{"compound": "BaCaZnAs2", "space_group": "Cmc21", "method": "ML-r2SCAN+rVV10", "elastic tensor component C44 [GPa]": 26.0}
{"compound": "Ru2SnU2", "space_group": "P4/mbm", "method": "ML-DFT-r2SCAN", "elastic tensor component C44 [GPa]": 36.8}
{"compound": "BaMn5O15Sr4", "space_group": "P4/mmm", "method": "ML-r2SCAN+U", "elastic tensor component C44 [GPa]": 125.6}
{"compound": "Al2Ge10La2Li3MgNd6", "space_group": "P-6", "method": "ML-DFT-r2SCAN", "elastic tensor component C44 [GPa]": 50.2}
{"compound": "AgInSe4Zr", "space_group": "Imma", "method": "ML-DFT-r2SCAN", "elastic tensor component C44 [GPa]": 24.6}
{"compound": "BiTeY2", "space_group": "R-3m", "method": "ML-r2SCAN+rVV10", "elastic tensor component C44 [GPa]": 53.8}
{"compound": "GePd3Sc2", "space_group": "P63/mmc", "method": "ML-DFT-r2SCAN", "elastic tensor component C44 [GPa]": 41.5}
{"compound": "H2La12Se21", "space_group": "Imma", "method": "ML-DFT-r2SCAN", "elastic tensor component C44 [GPa]": 24.0}